Estimates, from a fitted model

# ML-estimated elastic constant C12 [gigapascals]; ML-estimated enthalpy of formation from the elements [eV/atom]
Nb0.83Fe0.17: 140 -0.03
HfTa8Zn2Mo: 130 -0.10
HfNb: 100 -0.07
Cs0.92Rb0.08: 2.3 -0.10
ZrAs3: 54 -0.72
RbCdI3: 11 -1.13
La2Ti2S7: 51 -1.94
Ti0.822Nb0.272Al0.1812O0.7248: 110 -2.14
RbBaF3: 22 -3.64
ZnF1.9I0.1: 80 -2.57
Hf2FeRu4Ge2 (I4/mmm): 150 -0.61
NaCdF3: 39 -2.62
Mg0.0776Al1.99Mn0.0024Fe0.18Zn0.74O4: 170 -3.06
Ni2Sn: 130 -0.23
Y9Ge13: 50 -0.81
Pr2SiSeO4: 76 -3.30